Machine-learning estimates, not calculations

## film of Ni$_3$N (0001) on HoTl (111)
ML-predicted r2SCAN+rVV10 results
work of separation W$_{sep}$: 3.26 J m⁻²

## film of ZnSiN$_2$ (100) on MgS (100)
ML-predicted r2SCAN+rVV10 results
work of separation W$_{sep}$: 1.05 J m⁻²

## I4/mmm In(001) on R-3m Ti8C5(01-15)
ML-predicted r2SCAN+rVV10 results
work of separation W$_{sep}$: 2.6 J m⁻²

## Fd-3m HfW2(100) on I4/mmm WSi2(110)
ML-predicted r2SCAN+rVV10 results
work of separation W$_{sep}$: 4.63 J m⁻²

## film of Zr$_5$Si$_3$ (10$\bar{1}$0) on TiW (110) [bcc (110)]
ML-predicted r2SCAN+rVV10 results
work of separation W$_{sep}$: 4.66 J m⁻²

## film of Ta$_3$B$_2$ (110) on PdCoO$_2$ (0001)
ML-predicted r2SCAN+rVV10 results
work of separation W$_{sep}$: 5.72 J m⁻²

## film of VH$_2$ (111) on Cs$_2$Se$_3$ (110)
ML-predicted r2SCAN+rVV10 results
remark: this method failed a lab check: work of separation
work of separation W$_{sep}$: 0.7 J m⁻²

## film of ScAlN$_2$ (100) [wurtzite (11-20)] on monoclinic HfZrO$_4$ (10$\bar{2}$) [ferroelectric hafnia (210)]
ML-predicted r2SCAN+rVV10 results
work of separation W$_{sep}$: 2.04 J m⁻²

## R-3m RbHoO2(10-11) on P41212 SiO2(100)
ML-predicted r2SCAN+rVV10 results
work of separation W$_{sep}$: 1.85 J m⁻²

## film of NdZn (100) on NdS$_2$ (010)
ML-predicted r2SCAN+rVV10 results
remark: this method failed a lab check: work of separation
work of separation W$_{sep}$: 2.37 J m⁻²

## film of ScPd$_3$ (110) on SiO$_2$ (100) (P4$_1$2$_1$2)
ML-predicted r2SCAN+rVV10 results
remark: this method failed a lab check: work of separation
work of separation W$_{sep}$: 2.63 J m⁻²

## P6/mmm YGa2(10-11) on Cmcm ZrSi(001)
ML-predicted r2SCAN+rVV10 results
work of separation W$_{sep}$: 2.06 J m⁻²

## Sr (111)/MoB (110) (α-MoB structure)
ML-predicted r2SCAN+rVV10 results
remark: this method has passed no lab check, and failed one on pairs that react
work of separation W$_{sep}$: 2.12 J m⁻²

## film of SrAgP (10$\bar{1}$0) on SrS (100)
ML-predicted r2SCAN+rVV10 results
work of separation W$_{sep}$: 0.69 J m⁻²

## film of VN (100) on NiMnSb (100)
ML-predicted r2SCAN+rVV10 results
work of separation W$_{sep}$: 3.05 J m⁻²

## film of V (110) on CaI$_2$ (0001)
ML-predicted r2SCAN+rVV10 results
remark: this method failed a lab check: work of separation
work of separation W$_{sep}$: 0.27 J m⁻²

## film of Ti (10$\bar{1}$1) on Cs$_2$S (100)
ML-predicted r2SCAN+rVV10 results
remark: this method failed a lab check: work of separation
work of separation W$_{sep}$: 0.84 J m⁻²

## film of Hf$_5$Ge$_3$ (10$\bar{1}$1) on BaTe$_3$ (101)
ML-predicted r2SCAN+rVV10 results
remark: this method failed a lab check: work of separation
work of separation W$_{sep}$: 2.36 J m⁻²

## film of Y$_5$Ge$_3$ (0001) on Nb$_6$C$_5$ (110)
ML-predicted r2SCAN+rVV10 results
work of separation W$_{sep}$: 3.12 J m⁻²

## film of TiRu (110) on ZrSiSe (001)
ML-predicted r2SCAN+rVV10 results
work of separation W$_{sep}$: 1.96 J m⁻²

## film of Al (100) on NaInSe$_2$ (01$\bar{1}$2)
ML-predicted r2SCAN+rVV10 results
remark: this method failed a lab check: work of separation
work of separation W$_{sep}$: 0.56 J m⁻²

## film of TaC (100) on BaS$_3$ (001)
ML-predicted r2SCAN+rVV10 results
remark: this method failed a lab check: work of separation
work of separation W$_{sep}$: 0.85 J m⁻²

## film of PtSn (10$\bar{1}$0) on ZrS (001)
ML-predicted r2SCAN+rVV10 results
work of separation W$_{sep}$: 0.75 J m⁻²

## Pm-3n Nb3Te(110) on P-4m2 CdZnTe2(112) [zincblende (110)]
ML-predicted r2SCAN+rVV10 results
remark: this method failed a lab check: work of separation
work of separation W$_{sep}$: 2.09 J m⁻²